Estimated by a model fitted to DFT

ML-r2SCAN+rVV10 predicts that Fm-3m Ir(110) on Fm-3m PbTe(100) (remark: this method failed a lab check: work of separation) has a work of separation W_sep of 2.41 J/m^2. ML-r2SCAN+rVV10 gives a film of bcc Cs(100) on tetragonal SnO(001) (remark: this method failed a lab check: work of separation) a work of separation W_sep of 0.31 J/m^2. ML-r2SCAN+rVV10 predicts that a film of face-centered cubic Ag(110) on cubic SrSe(100) (remark: this method failed a lab check: work of separation) has a work of separation W_sep of 0.74 J/m^2. ML-r2SCAN+rVV10 predicts that Au(001) on MoB2(01−12) (rhombohedral MoB2 structure) (remark: this method has passed no lab check, and failed one on pairs that react) has a work of separation W_sep of 2.95 J/m^2. ML-r2SCAN+rVV10 gives a film of cubic NiAl(110) on FeB-type ZrGe(001) a work of separation W_sep of 2.25 J/m^2. ML-r2SCAN+rVV10 predicts that a film of cubic NbRuSb(100) on orthorhombic SiSe₂(010) has a work of separation W_sep of 1.6 J/m^2. ML-r2SCAN+rVV10 gives a film of cubic CoGa(110) on α-SrTa₂O₆(100) (remark: this method failed a lab check: work of separation) a work of separation W_sep of 0.7 J/m^2. ML-r2SCAN+rVV10 predicts that a film of tetragonal MnPd(110) on cubic Laves phase HfMo₂(111) has a work of separation W_sep of 4 J/m^2. ML-r2SCAN+rVV10 gives AgMg(110) on antifluorite-type Li₂O(111) (remark: this method failed a lab check: a work of adhesion's change between two substrates) a work of separation W_sep of 0.55 J/m^2. ML-r2SCAN+rVV10 predicts that a film of tetragonal WSi₂(001) on B2 TiTc(100) has a work of separation W_sep of 6.88 J/m^2. ML-r2SCAN+rVV10 predicts that a film of rhombohedral LiCoO₂(0001) on cubic PbTiO₃(100) has a work of separation W_sep of 1.58 J/m^2. ML-r2SCAN+rVV10 predicts that a film of hexagonal Pt₂B(0001) on tetragonal Ta₂Ni(110) has a work of separation W_sep of 5.24 J/m^2. ML-r2SCAN+rVV10 predicts that Im-3m Fe(100) on Im-3m Na(100) has a work of separation W_sep of 1.1 J/m^2. ML-r2SCAN+rVV10 predicts that a film of cubic LuS(100) on tetragonal Hf₃Ge(100) has a work of separation W_sep of 2.47 J/m^2. ML-r2SCAN+rVV10 gives a film of cubic Co₂MnSi(211) on cubic ScPd₃(100) a work of separation W_sep of 3.76 J/m^2. ML-r2SCAN+rVV10 predicts that a film of cubic ScSe(100) on hexagonal Hf₅Si₃(10-10) has a work of separation W_sep of 1.94 J/m^2. ML-r2SCAN+rVV10 gives a film of cubic ScAl₃(110) on orthorhombic Co₂Si(101) a work of separation W_sep of 3.94 J/m^2. ML-r2SCAN+rVV10 gives a film of L12 HfIr₃(111) on orthorhombic Cu₃Sn(100) a work of separation W_sep of 3.98 J/m^2. ML-r2SCAN+rVV10 gives a film of β-TeO₃(01-12) on α-Cr₂O₃(01-12) a work of separation W_sep of 2.12 J/m^2. ML-r2SCAN+rVV10 predicts that a film of cubic CoSi₂(110) on rhombohedral NaTmS₂(10-14) (remark: this method failed a lab check: work of separation) has a work of separation W_sep of 1.09 J/m^2. ML-r2SCAN+rVV10 gives I4/mmm MoSi2(001) on I4/mmm Ba2ZrS4(001) (remark: this method failed a lab check: work of separation) a work of separation W_sep of 0.94 J/m^2. ML-r2SCAN+rVV10 gives a film of cubic Cs₂PtCl₆(110) on monoclinic ScTaO₄(110) a work of separation W_sep of 0.34 J/m^2. ML-r2SCAN+rVV10 predicts that a film of cubic HoTl(111) on monoclinic TaAs₂(20-1) has a work of separation W_sep of 2.26 J/m^2. ML-r2SCAN+rVV10 predicts that a film of cubic ZrRu(100) on fcc Cu(111) has a work of separation W_sep of 3.51 J/m^2. ML-r2SCAN+rVV10 predicts that P42/mnm MgH2(100) on Fddd RuGa2(111) has a work of separation W_sep of 1.23 J/m^2. ML-r2SCAN+rVV10 predicts that P42/mnm IrO2(110) on Fm-3m BaSe(100) (remark: this method failed a lab check: work of separation) has a work of separation W_sep of 1.13 J/m^2. ML-r2SCAN+rVV10 predicts that a film of L21 Co₂FeAl(100) on AlB2-type ThNi₂(10-11) has a work of separation W_sep of 3.85 J/m^2. ML-r2SCAN+rVV10 gives a film of hexagonal NiAs(10-10) on orthorhombic CaNb₂O₄(010) (remark: this method failed a lab check: work of separation) a work of separation W_sep of 1.43 J/m^2. ML-r2SCAN+rVV10 predicts that I-42d ZnSnP2(100) on F-43m GaAs(100) has a work of separation W_sep of 1.71 J/m^2. ML-r2SCAN+rVV10 gives a film of CsCl-type TmTl(111) on rhombohedral MgTiO₃(0001) (remark: this method failed a lab check: work of separation) a work of separation W_sep of 2.19 J/m^2. ML-r2SCAN+rVV10 predicts that a film of trigonal Sm₂O₂Se(01-11) on orthorhombic La₃TaO₇(100) has a work of separation W_sep of 0.73 J/m^2. ML-r2SCAN+rVV10 predicts that a film of cubic Ir₃Ge₇(100) on cubic BaO(100) (remark: this method failed a lab check: work of separation) has a work of separation W_sep of 1.06 J/m^2.